Approximate values from a learned model (not calculations).

We ran ML-r²SCAN on Sr2CuPd3Zn4 [P-4m2] and found that its least unscreened plasma energy over polarisations is 4.00 eV.
When C3H7FeOs2O2S [P-1] is calculated with ML-r²SCAN+rVV10, the gap slope with pressure is -11 meV/GPa.
When trigonal NaCuHf₂Te₅ [P3̄m1] is calculated with ML-r²SCAN, the electron density of states mass is 1.52 m_e.
We ran ML-r²SCAN on BaSrCu4V4O16 [I-42d] and found that its highest phonon frequency is 927 cm-1.
When monoclinic Hf₂Rh₂BiSb [Pm] is calculated with ML-r²SCAN + spin-orbit coupling, the r2SCAN gap with the coupling is 0.88 eV.
When triclinic SrAg₂GeTeS₃ [P1] is calculated with ML-r²SCAN+rVV10 and r²SCAN, the largest longitudinal d is 24.7 pC/N.
We ran ML-r²SCAN+rVV10 on monoclinic Mg₆S₅ [C2/m] and found that its elastic constant (C33) is 111 GPa.
We ran ML-r²SCAN+rVV10 on monoclinic La₆SnGe₂Te₃ [C2/m] and found that its sunlight absorbed by an opaque piece is 62.8 %.
We ran ML-r²SCAN on Co7Rh [Fm-3m] and found that its rms Fermi velocity is 4.74 ×10⁵ m/s.
When Rb3NbS4 [Pnma] is calculated with ML-r²SCAN+rVV10, the net magnetic moment is 0.000 μB per atom.
We ran ML-r²SCAN on tetragonal Zn₈Ag₅Ge₂Au₅ [P4/mmm] and found that its permittivity at 633 nm (ε2) is 15.2.
When monoclinic Tl₂(SeH)Br [P2₁/m] is calculated with ML-r²SCAN+rVV10 shifted to the HSE06 gap, the onset of direct absorption at 1 per μm is 2.19 eV.